Estimates from a network trained on simulations for real and hypothetical materials (not simulated directly)

When cubic silver oxide (110) on hexagonal tungsten diselenide (0001) is calculated with ML-r2SCAN+rVV10 with HSE06 band edges, the valence offset (film less substrate) is 0.2 eV.
We ran ML-r2SCAN+rVV10 on iridium (001)/WC-terminated ditungsten carbide (110) (ζ-Fe2N structure) (remark: this method failed a lab check) and found that its work of separation is 5.4 J/m².
We ran ML-r2SCAN+rVV10 with HSE06 band edges on I41md NbP(001) on I41/amd LuVO4(110) (remark: this method failed a lab check) and found that its electron barrier is 0.5 eV.
When a neutral vacancy on the P sublattice in CrFe2CoP2 [Pmc21, No. 26] (phosphorus-rich environment) is calculated with ML-r2SCAN+rVV10, the formation energy is 3.0 eV.
We ran ML-r²SCAN on Bi4Sb4O11S [Cmmm, No. 65] and found that its electronic permittivity by r2SCAN is 6.4.
When amorphous Al0.44Si0.22La0.22Sc0.12O1.61 is calculated with ML-HSE06 (remark: a learned potential made the glass), the predicted gap with tail states is 5.5 eV.
When N on the S site in Ag2ZnSiS4 [Pc, No. 7] is calculated with ML-HSE06 (remark: further charges may be stable), the transition level above valence band (0/-1) is 0.5 eV.
When Mo(PO4)F [Pna21] is calculated with ML-HSE06, the electronic permittivity is 3.3.
We ran ML-r2SCAN+rVV10 with HSE06 band edges on P-3m1 SrZn2As2(0001) on P21/c TaON(100), fit 2 and found that its valence offset (film less substrate) is 2.8 eV.
When C3H2KN5O5 [P21/c, No. 14] is calculated with ML-r²SCAN, the electronic permittivity is 2.8.
We ran ML-r2SCAN+U on Sr4Mn2TcMoPd2O17 [Pm] (at 300 K) and found that its isotopically pure lattice thermal conductivity is 3.1 W/(m K).
When Ta9Pd3P2 [P-3m1] is calculated with ML-r²SCAN, the formation energy is -0.4 eV/atom.
We ran ML-r²SCAN on PON [I212121] and found that its electronic permittivity is 3.1.
When zinc-blende Sn0.5Si0.5 is calculated with ML-r2SCAN, quasi-harmonic to first order, the mean linear thermal expansion at 300 K by r2SCAN is 5 10⁻⁶/K.
When BaCaCo4O7 [Pna21] is calculated with ML-r2SCAN+U, the hole mass is 13 m_e.
When Y3Cu4Si4(1 2 1) surface [Immm, No. 71] is calculated with ML-RPBE, the adsorption energy of O by RPBE is -1.5 eV.